Q: What does ML-r2SCAN give for CrCoAs (space group Pnma)?
A: The width of hyperbolic range is 0.000 eV.

Q: What does ML-r²SCAN+U+rVV10 shifted to the HSE06 gap give for Fe2CoBi3I18 (space group P32)?
A: The birefringence at 589 nm is 0.181.

Q: What does ML-r2SCAN give for cubic Cu₃MoO₆ (space group Pa3̄, #205) (T = 300 K)?
A: The isochoric heat capacity is 2.83 MJ/(m³ K).

Q: What does ML-r²SCAN with HSE06 band edges give for Zr₅Si₃ on top of diamond (111) (remark: this method failed a lab check)?
A: The hole barrier is 1.36 eV.

Q: What does ML-r2SCAN give for monoclinic Nb₄B₄Ir₃Rh (space group Cm, #8)?
A: The least unscreened plasma energy over polarisations is 2.68 eV.

Task: estimate the ML-r²SCAN+rVV10 result for TaTi3AgS9 (space group Cmme).
Answer: states at the Fermi level 0.0454 per eV per atom

Q: What does ML-r2SCAN give for hexagonal NaSm₃SiS₇ (space group P6₃, #173) (remark: 4f levels left out)?
A: The estimated least direct gap is 2.59 eV.

Task: estimate the ML-r²SCAN+U result for orthorhombic SrBaMnO₄ (space group Imma, #74).
Answer: bulk over shear modulus 1.95